Neural-network predictions for real and hypothetical materials (not calculations):

Task: estimate the ML-DFT-r2SCAN result for Fe1 Ta5 in P-3m1, no. 164.
Answer: bulk modulus 197 GPa

Task: estimate the ML-r2SCAN+rVV10 result for Y6CrTe2 in P-62m.
Answer: Drude plasma frequency 1.6 eV

Q: What does ML-DFT-r2SCAN give for Gd1 O6 Ta1 V2 in Pna2_1, no. 33?
A: The predicted energy gap is 1.4 eV.

Q: What does ML-r2SCAN+U, with HSE06's ε∞ give for ZnMo2O7 in P2/c?
A: The static dielectric constant is 11.

Task: estimate the ML-r2SCAN+rVV10 with HSE06 band edges result for P-6m2 WN(0001) on Ama2 Sr2GeSe4(100) (remark: this method failed a lab check).
Answer: Φ_Bn 0.6 eV

Q: What does ML-r2SCAN+rVV10 give for non-crystalline phosphorus niobium silicon oxynitride (P0.47Nb0.3Si0.23O0.63N1.17) (remark: a learned potential made the glass)?
A: The Young's modulus is 133 GPa.

Q: What does ML-r2SCAN+rVV10 give for cubic TbMg (100) on top of cubic CdSe (110) (remark: this method failed a lab check)?
A: The work of interfacial separation is 2.2 J/m^2.

Q: What does ML-DFT-r2SCAN give for non-crystalline La0.59Ti0.32Si0.09O1.71 (remark: a learned potential made the glass)?
A: The static relative permittivity ε_r is 22.

Q: What does ML-DFT-r2SCAN give for a Mn2 Mo1 Ti3(100) slab in P4/mmm, no. 123?
A: The work function Φ is 3.6 eV.

Q: What does ML-r2SCAN with HSE06 band edges give for NbIr on an InGaP2 (001) substrate (remark: this method failed a lab check)?
A: The Φ_Bn is 0.7 eV.

Q: What does ML-DFT-r2SCAN give for Fe1 Ga1 Ni1 O4 in C2/m, no. 12 (remark: without LO-TO splitting)?
A: The highest phonon wavenumber at q = 0 (without LO–TO splitting) is 688 cm⁻¹.

Task: estimate the ML-r2SCAN+rVV10 result for C28H28Cu2I2N6O2 in P-1, no. 2.
Answer: predicted energy gap 1.4 eV

Q: What does ML-DFT-r2SCAN give for a Pd3 Ta2(111) slab in C2/m, no. 12?
A: The work function Φ is 4.3 eV.

Task: estimate the ML-DFT-r2SCAN result for lead-tin yellow type I (Pb2SnO4) in P4_2/mbc, no. 135.
Answer: isotopically pure average lattice thermal conductivity at 300 K (r2SCAN, BTE) 3 W/(m·K)

Q: What does ML-DFT-r2SCAN give for a-SiO2/(Po,In)O_x/a-HfO2 (Po:In = 75:25 in the interlayer) (remark: a learned potential made the glass; this method failed a lab check; the HfO2 is largely crystalline)?
A: The ΔV_th is -0.72 V.

Q: What does ML-DFT-r2SCAN give for the (112) surface of V5W4Mo in P4/mmm?
A: The work function Φ is 4.5 eV.